Estimated by a model fitted to DFT

compound; system; theory; remark; result
m-HfO2; Hf vacancy beside a Re_Hf substitution; surrogate HSE06; -; energy gain upon Re_Hf(0) + v_Hf(-4) → Re_Hf–v_Hf(-4) 0.3 eV
monoclinic ZrO2; nearest-neighbor pair of a vacant Zr site and a V_O vacancy; estimated HSE06; shallow levels aren't counted; +1/0 level relative to the VBM 1.59 eV
4H-SiC; B on Si's site next to Sb on C's site; ML-estimated HSE06; shallow levels aren't counted; +2/+1 level relative to the VBM 0.13 eV